| compound | symmetry | system | theory | remark | result |
|---|---|---|---|---|---|
| Ba3SrSc4Al4Se16 | I4mm | - | ML-DD-r²SCANH with spin-orbit coupling | - | DD-r²SCANH direct–fundamental gap difference E_g,dir − E_g 0.017 eV |
| HgMn6O13 | P-1 | at 300 K | ML-r²SCAN+U | - | lattice thermal conductivity κ_L 14.7 W/(m K) |
| trigonal KRbBa4Pa2S10 | P3m1 | - | ML-r²SCAN+rVV10 shifted to the HSE06 gap | - | n (E ∥ c, λ = 589 nm) 2.28 |
| orthorhombic Y3MoO7 | C2221 | - | ML-r²SCAN+U and HSE06 | - | maximum g_33 over all directions 2 mV m/N |
| tetragonal cobalt pyroarsenate (Co2As2O7) | P4212 | - | ML-r²SCAN+U | - | estimated E_g^dir 2.60 eV |
| monoclinic GeSi7As6 | C2/m | - | ML-r²SCAN+rVV10 | - | estimated volume deformation potential of the minimum direct band gap 2.76 eV |
| tetragonal LaTi2Co2 | I4/mmm | - | ML-DFT (r2SCAN) | - | energy of the lowest plasmon mode 12.6 eV |
| tetragonal Zr2Ag6Ir5Pt3 | P4/mmm | - | ML-DFT (r2SCAN) | - | ratio of absorption cross-section to particle volume for a small sphere suspended in water at wavelengths of 700 to 1350 nm 3.78 μm²/μm³ |
| C16H20NaI4O6 | P-1 | - | ML-r²SCAN+rVV10 | - | C44 7.6 GPa |
| La3CoIn | P1 | - | ML-DFT (r2SCAN) | - | −ε′/ε″ (633 nm) 0.08 |
| orthorhombic CaY2Hg6 | Pnma | - | ML-DFT (r2SCAN) | - | imaginary dielectric function ε_2 (interband only) at 0.75 eV 50.5 |
| orthorhombic FeAl6(001) contact to cubic Bi4Si3O12(100) | - | - | ML-r²SCAN+rVV10 with HSE06 band edges | this method failed a lab check | p-type Schottky barrier height 2.98 eV |
| trigonal In2H6Ru3F9 | P-3 | at T = 300 K | ML-DFT (r2SCAN) | - | κ-weighted median phonon speed 1.95 km s⁻¹ |
| orthorhombic Sr2Nd6ZrVO14 | Amm2 | - | ML-r²SCAN + SOC | - | valence-band spin splitting 0.16 meV |
| monoclinic MnTi(SO4)2 | C2/m | - | ML-r²SCAN+U shifted to the HSE06 gap | - | birefringence at 589 nm 0.072 |
| trigonal CaZn4O5 | P3m1 | - | ML-DFT (r2SCAN) | - | C13 98 GPa |
| triclinic ScYAl2O6 | P1 | - | ML-DFT (r2SCAN) | - | cohesive energy E_c 6.80 eV/atom |
| monoclinic RbTbNi4O7 | P21 | - | ML-r²SCAN+U | - | C11 188 GPa |
| tetragonal Ag4IBr2Cl | I-42m | - | ML-r²SCAN+rVV10 | - | splitting between the lowest and second-lowest conduction bands 2.80 eV |
| monoclinic NiNb2Mo8 | C2/m | - | ML-DFT (r2SCAN) | - | volume 15.6 Å^3/atom |
| cubic MgZn7Te8 | F-43m | - | ML-r²SCAN+rVV10 | - | c_V(298 K) 0.254 kJ/(kg K) |
| tetragonal Ba2CoMg4 | I4/mmm | - | ML-DFT (r2SCAN) | - | maximum sphere-projected spin moment 1.20 Bohr magnetons |
| monoclinic AgMg2TlS4 | Cm | - | ML-r²SCAN+rVV10 and r²SCAN | - | C12 37 GPa |
| LaY5Mg6 | Cmmm | - | ML-DFT (r2SCAN) | - | C44 42.3 GPa |